{"compound": "glassy As₁₈Si₁₆Te₆₆", "method": "an ML model of a learned potential", "density [g/cc]": 4.9}
{"compound": "IrAlCa", "space_group": "P4/nmm", "method": "ML-DFT (r2SCAN)", "Drude plasma frequency [eV]": 3.8}
{"compound": "RbNiCo2S4", "space_group": "P-1", "method": "ML-hybrid DFT (HSE06)", "predicted band-gap energy [eV]": 1.4}
{"compound": "glassy TaSrLaTiOxNy (Ta:Sr:La:Ti = 78:11:8:3, O:N = 72:28)", "method": "ML-r2SCAN+rVV10", "remark": "a learned potential made the glass", "density [g/cc]": 7.8}
{"compound": "NbNi₃/β-Ga₂O₃(2̄01) interface", "method": "ML-DFT (r2SCAN)", "interfacial energy per unit area (γ_int) [J/m²]": 0.8}
{"compound": "Au₁₂Co₆Zr₃Mg₁₁Y₂", "space_group": "I4/mmm", "method": "ML-DFT (r2SCAN)", "predicted band-gap energy [eV]": 0.0}
{"compound": "Ni₃Sb/SiGe(001) interface", "method": "ML-r2SCAN with HSE06 band edges", "remark": "this method failed a lab check", "n-SBH [eV]": 0.7}
{"compound": "Cu4BeS5", "space_group": "P-3", "system": "neutral Be vacancy, Be-rich", "method": "ML-DFT (r2SCAN)", "formation energy E_f [eV]": 3.0}
{"compound": "(010) Pt₂Rh₃Mo₃ surface", "space_group": "Pmmm", "method": "ML-DFT (r2SCAN)", "specific surface energy [J/m²]": 2.7}
{"compound": "AlZnPS", "space_group": "R3m", "system": "Al_Zn + Zn_Al antisite pair, charge: 0", "method": "ML-DFT (r2SCAN)", "antisite pair formation energy (nearby sites) [eV]": 0.6}
{"compound": "Cu7Ag6", "space_group": "R-3m", "method": "ML-DFT (r2SCAN)", "K0 [GPa]": 123}
{"compound": "SrV on amorphous Al2O3 with 2 O/nm² between them", "method": "ML-DFT (r2SCAN)", "remark": "a learned potential made the glass", "unrelaxed work of separation [J/m²]": 2.5}
{"compound": "amorphous As30Sb9Ge12Se49", "method": "ML-r2SCAN+D3", "remark": "a learned potential made the glass", "form. energy [eV atom⁻¹]": -0.1}
{"compound": "MoSSe monolayer (S side down)/VN(100)", "method": "ML-r2SCAN+rVV10", "unrelaxed work of separation W_sep [J/m²]": 0.7}
{"compound": "bcc Mo", "system": "dilute Se impurity", "method": "ML-DFT (r2SCAN)", "impurity solution energy relative to its pure element [eV]": 1.5}
{"compound": "Cu2InAlTe4", "space_group": "I-4", "system": "Cu vacancy, in the growth that favours it most", "method": "ML-r2SCAN+rVV10 with HSE06 band edges", "remark": "further charges may be stable", "formation energy with the Fermi level at midgap [eV]": -0.3}
{"compound": "W₃TiCs₂O₁₂", "space_group": "R3̄m", "method": "ML-DFT (r2SCAN)", "electron effective mass [m_0]": 1.4}
{"compound": "Zr(0001)/anatase-type TiO₂(001) interface", "method": "ML-r2SCAN+rVV10", "remark": "this method failed a lab check", "work of interfacial separation per unit area [J/m²]": 3.1}
{"compound": "PtSe₂ monolayer/MoSi₂(110)", "method": "ML-r2SCAN+rVV10 with HSE06 band edges", "remark": "this method failed a lab check", "n-SBH [eV]": 0.8}
{"compound": "6H-perovskite Ir₂CaBa₃O₉", "space_group": "P6₃/mmc", "method": "ML-DFT (r2SCAN)", "predicted band-gap energy [eV]": 0.0}
{"compound": "Ta₂Si/c-BN(001) interface", "method": "ML-r2SCAN with HSE06 band edges", "remark": "this method failed a lab check", "n-SBH [eV]": 3.0}
{"compound": "Y₃TeSe₂", "space_group": "P3̄m1", "method": "ML-r2SCAN+rVV10", "formation enthalpy [eV atom⁻¹]": -1.9}
{"compound": "V2Al5Ge", "space_group": "P-4m2", "method": "ML-DFT (r2SCAN)", "predicted band-gap energy [eV]": 0.0}
{"compound": "Nb₅Ra₂O₉", "space_group": "P4/mmm", "method": "ML-DFT (r2SCAN)", "shear modulus μ [GPa]": 115}
{"compound": "GaCd₃BiO₆", "space_group": "R3m", "method": "ML-r2SCAN and HSE06", "high-frequency relative permittivity": 4.6}
{"compound": "(111) VAlO₃ surface", "space_group": "P1", "method": "ML-r2SCAN+U", "specific surface energy [J/m²]": 1.6}
{"compound": "Rb2Bi2(SeO3)3F2", "space_group": "Cm", "system": "interstitial O", "method": "ML-r2SCAN with HSE06 band edges", "remark": "further charges may be stable", "(0/+1) charge transition level above the VBM [eV]": 0.8}
{"compound": "KTmS2", "space_group": "R-3m", "system": "at 300 K", "method": "ML-r2SCAN+rVV10", "phonon thermal conductivity of the isotopically pure crystal [W/m-K]": 6}
{"compound": "RhHfGe", "space_group": "P6̄2m", "method": "ML-DFT (PBEsol)", "electron-phonon resistivity at 300 K [uOhm cm]": 101}
{"compound": "BiZnAlS₂O₂", "space_group": "C2", "system": "Sᵢ", "method": "ML-hybrid DFT (HSE06)", "remark": "further charges may be stable", "(0/+1) charge transition level above the VBM [eV]": 0.7}
{"compound": "Ta₂Bi₂SrO₉", "space_group": "Cmc2₁", "system": "vacancy-mediated Sr self-diffusion, ion charge: 2, path: the easiest", "method": "ML-HSE06 on a learned potential's paths", "diffusion barrier [eV]": 4.1}
{"compound": "ordered Rb₁.₅Cs₀.₅MnCl₄", "space_group": "P3̄m1", "method": "ML-hybrid DFT (HSE06)", "predicted band-gap energy [eV]": 5.3}